Please note that all values here are machine-learned estimates of the indicated method's results, not actual calculations or measurements. Some random noise has been added.

Question: For an overlayer of Ag(111) on N-ended Ta2N(-12-11) with O impurities at 1.1e15 cm⁻² at the buried interface (remark: not checked against measurements), what is the work of separation in ML-predicted r2SCAN? Answer: 0.1 J/m2.
The ML-predicted r2SCAN interface segregation energy for the Be_Ge substitutional defect at the Ge(001) face beneath a layer of Ti (remark: an idealized interface) is -1.9 eV.
What does ML-predicted r2SCAN give for the segregation energy (negative when the best interface site is more stable than a site inside the semiconductor) of a single S atom replacing Si at the boundary between Si(001) and a film of amorphous La2O3 (remark: an idealized interface; a learned potential made the glass)? about -0.8 eV.
Question: For the N–Zn complex (N_i–Zn_i) in silicon, what is the association energy (neutral defects, energy cost of separating the pair) in ML-predicted HSE06? Answer: 2.2 eV.
We consider the chlorine-molybdenum pair ($\mathrm{Cl_{i}}$–$\mathrm{Mo_{i}}$) in bixbyite diindium trioxide, for which the ML-predicted HSE06 E$_{b}$ for neutral defects (energy released on pairing) is 3.4 eV.
With the ML-predicted HSE06 functional, the pair binding energy for a pair of adjacent defects in 1L MoTe2 comprising one H atom in place of a host Mo atom and the Cr adatom (remark: all defects neutral) works out to 2.85 eV.
The ML-predicted HSE06 result for the defect-pair binding energy (all species neutral, positive for attraction) of the first-neighbour pair formed by Ru occupying one W site and an extra O atom on the monolayer in 1L WSe2 is 0.5 eV.
